* Na3La3Eu3Ag4Pt5 in R-3m: ML-r²SCAN C12 42 GPa
* C3H5NO3 in P21/c: ML-r²SCAN+rVV10 C12 14 GPa
* Mg3Sc3Mn2Te2F8 in P-6m2: ML-r²SCAN C12 59 GPa
* Y6Ni23 in Fm-3m: ML-r²SCAN C12 108 GPa
* Sr2ZnTe2O7 in I4mm: ML-r²SCAN+U C12 49 GPa
* SrNi3As2 in C2/m: ML-r²SCAN C12 56 GPa
* Tm3U2CrAs2S9 in P21/c: ML-r²SCAN C12 52 GPa
* MgSnSb2 in I-42d: ML-r²SCAN+rVV10 C12 36 GPa
* ScNiRh2 in P4/mmm: ML-r²SCAN C12 152 GPa
* Si5Be2N7 in Cmmm: ML-r²SCAN C12 92 GPa
* TlAgMg2S4 in I-42m: ML-r²SCAN C12 50 GPa
* Hf5Co4Rh in P4/mmm: ML-r²SCAN C12 113 GPa